crystal & method & remark & formation energy [eV/atom] \\
\hline
melt-quenched amorphous (SiO2)0.78(Al2O3)0.13(TiO2)0.09 & ML-r²SCAN & a learned potential made the glass & -3.0 \\